Formula  Symmetry  Functional  low-frequency dielectric constant
KBaFeWO5F  C2, No. 5  ML-r2SCAN+U and HSE06  17.4
BaSr2UO6  Pc, No. 7  ML-r2SCAN+U and HSE06  15.3
NiZrF6  R-3, No. 148  ML-r2SCAN+U and HSE06  5.66
ordered Cs0.5Rb0.5Au  R-3m, No. 166  ML-r2SCAN meta-GGA  8.4
NdYB2N4  P1, No. 1  ML-r2SCAN and HSE06  16.4
Ba5OS4  I-4, No. 82  ML-r2SCAN+rVV10  16.1
Rb8TiAs4  Fd-3m  ML-r2SCAN meta-GGA  10.4
Sr3Ga7Sb7As18  Cc  ML-r2SCAN and r2SCAN+rVV10  21.8
TiSi2PbO8  Pbca, No. 61  ML-PBE0  15.2
CoMoH9C7NO10  C2/c, No. 15  ML-r2SCAN+U and HSE06  5.08
Sr3Sc2O6  P4_2mc, No. 105  ML-r2SCAN meta-GGA  20.1
CrO(PO4)  P4/n  ML-r2SCAN+U+rVV10 and HSE06  7.7
NaTlRaO3  C2/c, No. 15  ML-r2SCAN and HSE06  17.0
ordered Li2Sn0.25Ge0.75TeO6  Pca2_1, No. 29  ML-r2SCAN meta-GGA  13.1
Ba2VSi2O8  P4bm, No. 100  ML-r2SCAN+U, with HSE06's ε∞  10.6
CaYScO4  Pca2_1, No. 29  ML-HSE06 hybrid DFT  19.6
Sr16Mn8O29  P1, No. 1  ML-r2SCAN+U and HSE06  15.0
Au3BiO6  P-1  ML-r2SCAN meta-GGA  16.4
YZrTaO6  P2_1/c, No. 14  ML-r2SCAN meta-GGA  21.0
GeCO3  R-3  ML-HSE06 hybrid DFT  10.0
La3RhO6  C2, No. 5  ML-r2SCAN meta-GGA  17.2
Zr2N2O  P-3m1, No. 164  ML-r2SCAN meta-GGA  35.1
half-Heusler NbCoGe  -  ML-r2SCAN meta-GGA  32.0
ZrWO5  Pnma, No. 62  ML-r2SCANh  11.9
CaSrMnSe3  Pnma, No. 62  ML-r2SCAN+rVV10 and HSE06  11.5
PbGa8O12F4  C2/m  ML-GGA-PBEsol  12.4
Fe5Se7  Cm, No. 8  ML-PBEsol+U  26.3
Co4ZrSe8  F-43m  ML-r2SCAN meta-GGA  17.4
ordered LuAl0.75Ga0.25O3  Pm-3m, No. 221  ML-r2SCAN meta-GGA  31.6
SrCdF4  Cmc2_1, No. 36  ML-r2SCAN meta-GGA  10.2
SbI7  P-1, No. 2  ML-r2SCAN+rVV10  17.3
Rb7Li3TaIn7S14O4  P1, No. 1  ML-r2SCAN meta-GGA  8.3